Approximate values from a learned model for real and hypothetical materials (not simulated directly):

We ran ML-r2SCAN+rVV10 on the Na2 P2 S6 (001) surface (space group P2₁/m, #11) and found that its ionization energy is 6.33 eV.
We ran ML-r2SCAN+rVV10 on the Cl1 Se2 Th1 Tl1 (001) surface (space group P2₁/m, #11) and found that its ionization energy is 5.64 eV.
When a (100)-oriented surface of gadolinium gallium sulfide Gd₃GaS₆ (space group Cmc2₁, #36) is calculated with ML-r2SCAN+rVV10, the ionization energy is 5.54 eV.
We ran ML-r2SCAN on the (0001) surface of Rb4Np3PuS8 (space group R-3m) and found that its ionization energy is 1.42 eV.
We ran ML-r2SCAN on a (101̄)-oriented surface of silver indium gallium oxide Ag₂InGaO₄ (space group C2/m, #12) and found that its ionization energy is 5.46 eV.
We ran ML-r2SCAN on the C1 Cd2 F2 N2 (100) surface (space group C2/m, #12) and found that its ionization energy is 6.03 eV.
When the (01-11) surface of Mg2Sb2Se5 (space group P-3m1) is calculated with ML-r2SCAN, the ionization energy is 4.88 eV.
When a (110)-oriented surface of gold iridium sulfide AuIrS₂ (space group P2/c, #13) is calculated with ML-r2SCAN, the ionization energy is 5.60 eV.
We ran ML-r2SCAN on the (010) surface of Sb2TeO8 (space group P21/c) and found that its ionization energy is 8.20 eV.
We ran ML-r2SCAN+rVV10 on the Cd2 Hg1 S2 Se1 (100) surface (space group I4̄m2, #119) and found that its ionization energy is 5.98 eV.
When the (010) surface of Cs3GeTeS3 (space group C2/m) is calculated with ML-r2SCAN+rVV10, the ionization energy is 3.60 eV.
We ran ML-r2SCAN on a (010)-oriented surface of aluminum indium gallium sulfide Al₃In₂Ga₃S₁₁ (space group Pc, #7) and found that its ionization energy is 6.18 eV.
We ran ML-r2SCAN+U on a (001)-oriented surface of InVO₄ (indium vanadate) (space group C2/m, #12) and found that its ionization energy is 7.37 eV.
We ran ML-r2SCAN on the O7 P2 Ra2 (100) surface (space group P1̄, #2) and found that its ionization energy is 6.01 eV.
We ran ML-r2SCAN on a (010)-oriented surface of tungsten molybdenum chloride WMoCl₄ (space group Cmc2₁, #36) and found that its ionization energy is 6.28 eV.
We ran ML-r2SCAN+U on a (001)-oriented surface of magnesium gallium aluminum oxide MgGaAlO₄ (space group Imma, #74) and found that its ionization energy is 7.08 eV.
We ran ML-r2SCAN on a (100)-oriented surface of NiFe₂O₄ (nickel ferrite) (space group Fd3̄m, #227) and found that its ionization energy is 5.26 eV.
We ran ML-r2SCAN+rVV10 on a (101̄)-oriented surface of calcium magnesium bromide CaMgBr₄ (space group P2/m, #10) and found that its ionization energy is 7.33 eV.
When the (010) surface of AgHg2AlTe4 (space group Pmn21) is calculated with ML-r2SCAN+rVV10, the ionization energy is 5.27 eV.
We ran ML-r2SCAN on the (001) surface of LuBO3 (space group Pnma) and found that its ionization energy is 5.96 eV.
We ran ML-r2SCAN on a (0001)-oriented surface of nickel strontium iodide Ni₁₃Sr₂I₂₄ (space group P3̄, #147) and found that its ionization energy is 5.34 eV.
We ran ML-r2SCAN on a (11̄0)-oriented surface of molybdenum promethium oxide MoPm₂O₆ (space group P1̄, #2) (remark: 4f levels left out) and found that its ionization energy is 6.44 eV.
We ran ML-r2SCAN+U on a (111̄)-oriented surface of thorium molybdenum oxide Th₂MoO₆ (space group C2/c, #15) and found that its ionization energy is 4.93 eV.
When a (101̄)-oriented surface of mercury indium selenide HgIn₂Se₃ (space group C2/m, #12) is calculated with ML-r2SCAN+rVV10, the ionization energy is 5.72 eV.